Learned estimates of DFT results (not calculations).

Compound & Symmetry & Functional & Result \\
\hline
BaAg2Te2 & P-3m1, #164 & ML-r2SCAN and r2SCAN+rVV10 & electronic permittivity 7.90 \\
Si8C7ONH & P3m1, #156 & ML-HSE06 & electronic permittivity 5.49 \\
K2Ba6SrCdBi4Sb2 & P-1, #2 & ML-HSE06 & electronic permittivity 8.9 \\
MgGaAgB2S4 & P21 & ML-r2SCAN & electronic permittivity 5.95 \\
RbCdGeAs2 & P-1, #2 & ML-r2SCAN & electronic permittivity 8.4 \\
K3Li3SbAs & Fm-3m, #225 & ML-HSE06, on the structure from r2SCAN+rVV10 & electronic permittivity in HSE06 5.65 \\
FrK3Li12Si4O16 & I4/m, #87 & ML-r2SCAN & electronic permittivity by r2SCAN 2.67 \\
sulfur trioxide (SO3) & P4/nmm, #129 & ML-r2SCAN & electronic permittivity by r2SCAN 2.46 \\
MgZnSi2As4 & I-4, #82 & ML-HSE06 & electronic permittivity 9.5 \\
Bi3(TeO6)(BO3) & P6_3, #173 & ML-r2SCAN and HSE06 & electronic permittivity 4.60 \\
Sr6SeS5 & Cmcm & ML-HSE06 & electronic permittivity 4.26 \\
CaNi2(AsO4)2 & R-3 & ML-r2SCAN+U+rVV10 and HSE06 & electronic permittivity 3.40 \\
K9Zr3Nb6GaO27 & Fdd2, #43 & ML-r2SCAN & electronic permittivity by r2SCAN 4.41 \\
Co(CH4N2S)2(SCN)2 & P-1, #2 & ML-HSE06 & electronic permittivity 3.42 \\
Li3BeCu2O6 & Imma, #74 & ML-r2SCAN & electronic permittivity 6.52 \\
TaAl13Tl3Bi2S27 & P-1 & ML-r2SCAN & electronic permittivity 5.39 \\